Estimated by a model fitted to DFT

crystal; theory; remark; work of separation W_sep [J m-2]
γ′-Cu3Al(100) covered by cubic Laves phase YNi2(111); surrogate r²SCAN+rVV10; -; 3.15
cubic ScPdSb(110) covered by tetragonal Hf5Te4(110); surrogate r²SCAN+rVV10; this method failed a lab check: work of separation; 1.26
P63/mmc Os(0001) on F-43m BeSe(111)A; surrogate r²SCAN+rVV10; this method failed a lab check: work of separation; 1.97
rhombohedral Bi2Te3(0001) covered by rhombohedral CdCl2(0001); surrogate r²SCAN+rVV10; -; 0.19
hexagonal Nb3Se4(10-10) covered by cubic YB6(110); surrogate r²SCAN+rVV10; -; 1.86
LaInO3(001) (orthorhombic perovskite type)/Rh(001) interface; surrogate r²SCAN+rVV10; this method failed a lab check: a work of adhesion's change between two substrates; 2.15
tetragonal PbTiO3(100) covered by monoclinic MoO2(010); surrogate r²SCAN+rVV10; this method failed a lab check: work of separation; 1.1
cubic KZnF3(110) covered by hexagonal Nb3Se4(10-10); surrogate r²SCAN+rVV10; this method failed a lab check: work of separation; 0.95
rhombohedral ScCl3(0001) covered by trigonal Ni2In3(10-10); surrogate r²SCAN+rVV10; this method failed a lab check: work of separation; 0.3
tetragonal WSi2(110) covered by TaN(11-20) [P-6m2]; surrogate r²SCAN+rVV10; -; 3.62
cubic LaZn(110) covered by orthorhombic IrGe(001); surrogate r²SCAN+rVV10; -; 2.89
tetragonal Ta2B(001) covered by cubic TiN(100); surrogate r²SCAN+rVV10; -; 3.64
Fm-3m LaP(100) on R-3m Sb2Te2Se(0001); surrogate r²SCAN+rVV10; -; 0.43
Pm-3m LiTl(100) on I4/mcm Ta5Si3(110); surrogate r²SCAN+rVV10; -; 2.57
P63/mmc MoSe2(0001) on R-3m RbErO2(0001); surrogate r²SCAN+rVV10; -; 0.3
PbFCl-type NdOCl(001) covered by fcc Rh(111); surrogate r²SCAN+rVV10; this method failed a lab check: work of separation; 0.63